According to ML-r2SCAN+rVV10 with HSE06 band edges, V3Sn (111) deposited on Ca3SiO (110), coincidence cell 3 (remark: this method failed a lab check) has a Schottky barrier height for electrons of 0.69 eV.
According to ML-r2SCAN+rVV10 with HSE06 band edges, BaAg5 (0001) deposited on Cr2O3 (0001) (remark: this method failed a lab check) has a Schottky barrier height for electrons of 1.60 eV.
According to ML-r2SCAN+rVV10 with HSE06 band edges, Ca (100) deposited on MgSb2O6 (001) (remark: this method failed a lab check) has a Schottky barrier height for electrons of -0.06 eV.
At the ML-r2SCAN+rVV10 with HSE06 band edges level, bcc W (110) deposited on Y3Al5O12 (110) (remark: this method failed a lab check) shows a Schottky barrier height for electrons of 1.92 eV.
According to ML-r2SCAN+rVV10 with HSE06 band edges, HoTl (110) deposited on hexagonal GaN (0001)A, coincidence cell 3 (remark: this method failed a lab check; 4f levels left out) has a Schottky barrier height for electrons of 1.26 eV.
At the ML-r2SCAN+rVV10 with HSE06 band edges level, Ta2Se (001) deposited on PbSe (100) (remark: this method failed a lab check) shows a Schottky barrier height for electrons of -0.32 eV.
At the ML-r2SCAN+rVV10 with HSE06 band edges level, Fd-3m TiW(100) [bcc (100)] on P2/c ZnWO4(110) (remark: this method failed a lab check) shows a Schottky barrier height for electrons of 0.47 eV.
At the ML-r2SCAN+rVV10 with HSE06 band edges level, AlB2-type YSi2 (10-10) deposited on BaSiN2 (010) (remark: this method failed a lab check) shows a Schottky barrier height for electrons of 3.78 eV.
At the ML-r2SCAN+rVV10 with HSE06 band edges level, Sr (0001) deposited on rhombohedral MoS2 (0001) (remark: this method failed a lab check) shows a Schottky barrier height for electrons of 0.46 eV.
At the ML-r2SCAN+rVV10 with HSE06 band edges level, Ni3Sn4 (001) deposited on ZnO (10-10) (remark: this method failed a lab check) shows a Schottky barrier height for electrons of 0.07 eV.
According to ML-r2SCAN+rVV10 with HSE06 band edges, LaSe (100) deposited on AlGaN2 (010) [wurtzite (10-10)] (remark: this method failed a lab check) has a Schottky barrier height for electrons of 1.72 eV.
According to ML-r2SCAN+rVV10 with HSE06 band edges, Rh (100) deposited on AgLaOS (102) (remark: this method failed a lab check) has a Schottky barrier height for electrons of 0.96 eV.
According to ML-r2SCAN+rVV10 with HSE06 band edges, Nb2C (011) deposited on SrAgP (10-12) (remark: this method failed a lab check) has a Schottky barrier height for electrons of 0.61 eV.
According to ML-r2SCAN+rVV10 with HSE06 band edges, Cmcm VB(010) on C2/m Ga2O3(100) (remark: this method failed a lab check) has a Schottky barrier height for electrons of 0.02 eV.
At the ML-r2SCAN+rVV10 with HSE06 band edges level, Fm-3m Ca(100) on P63/mmc LiO(10-10) (remark: this method failed a lab check) shows a Schottky barrier height for electrons of 1.34 eV.
At the ML-r2SCAN+rVV10 with HSE06 band edges level, TaN (10-10) (P-62m) deposited on NaI (100) (remark: this method failed a lab check) shows a Schottky barrier height for electrons of 1.28 eV.
At the ML-r2SCAN+rVV10 with HSE06 band edges level, Ni3S2 (01-12) deposited on Rb2O (110), coincidence cell 3 (remark: this method failed a lab check) shows a Schottky barrier height for electrons of 1.31 eV.
According to ML-r2SCAN+rVV10 with HSE06 band edges, CoGa3 (001) deposited on AlSb (110), coincidence cell 2 (remark: this method failed a lab check) has a Schottky barrier height for electrons of 1.04 eV.
According to ML-r2SCAN+rVV10 with HSE06 band edges, I4/mmm In(110) on Pm-3m SrTiO3(110) (remark: this method failed a lab check) has a Schottky barrier height for electrons of 0.20 eV.
According to ML-r2SCAN+rVV10 with HSE06 band edges, Ag (100) deposited on NdOCl (001) (remark: this method failed a lab check; 4f levels left out) has a Schottky barrier height for electrons of 1.76 eV.
At the ML-r2SCAN+rVV10 with HSE06 band edges level, MoP (10-11) deposited on GdAlO3 (100) (remark: this method failed a lab check; 4f levels left out) shows a Schottky barrier height for electrons of 2.91 eV.
At the ML-r2SCAN+rVV10 with HSE06 band edges level, P63/mmc Zr(10-10) on Cmme Pb2OClF(001), fit 4 (remark: this method failed a lab check) shows a Schottky barrier height for electrons of 0.70 eV.
At the ML-r2SCAN+rVV10 with HSE06 band edges level, TaRu (110) deposited on SrY2O4 (100) (remark: this method failed a lab check) shows a Schottky barrier height for electrons of 1.56 eV.
At the ML-r2SCAN+rVV10 with HSE06 band edges level, P63/mmc Mg(0001) on P-4m2 Ga2AsP(100) [zincblende (110)] (remark: this method failed a lab check) shows a Schottky barrier height for electrons of 0.98 eV.
At the ML-r2SCAN+rVV10 with HSE06 band edges level, P63/mmc Nd(0001) on Pnnm RuSb2(110) (remark: this method failed a lab check; 4f levels left out) shows a Schottky barrier height for electrons of 0.01 eV.
According to ML-r2SCAN+rVV10 with HSE06 band edges, Pm-3m Ti3AlC(100) on R-3m LaCuO2(01-12) (remark: this method failed a lab check) has a Schottky barrier height for electrons of 1.20 eV.
According to ML-r2SCAN+rVV10 with HSE06 band edges, TaN (10-10) (P-6m2) deposited on Ba2ZnO3 (010) (remark: this method failed a lab check) has a Schottky barrier height for electrons of 3.57 eV.
At the ML-r2SCAN+rVV10 with HSE06 band edges level, Pd3Sn (100) deposited on SiC (110) (F-43m) (remark: this method failed a lab check) shows a Schottky barrier height for electrons of 0.78 eV.
At the ML-r2SCAN+rVV10 with HSE06 band edges level, ZrRh3 (111) deposited on PrBr3 (10-10) (remark: this method failed a lab check; 4f levels left out) shows a Schottky barrier height for electrons of 1.16 eV.
According to ML-r2SCAN+rVV10 with HSE06 band edges, Cu (111) deposited on MgTa2O6 (101) (remark: this method failed a lab check) has a Schottky barrier height for electrons of 0.85 eV.
At the ML-r2SCAN+rVV10 with HSE06 band edges level, hexagonal Co (10-10) deposited on VFeSb (110), coincidence cell 2 (remark: this method failed a lab check) shows a Schottky barrier height for electrons of 0.63 eV.
At the ML-r2SCAN+rVV10 with HSE06 band edges level, PtGe2 (110) deposited on Sc2O3 (110) (remark: this method failed a lab check) shows a Schottky barrier height for electrons of 1.98 eV.